Surrogate-model predictions

[estimated HSE06] CaF2 (space group Fm-3m), N on F's site next to interstitial O (remark: shallow levels aren't counted): trap depth Ec − Et (-4/-2) = 3.33 eV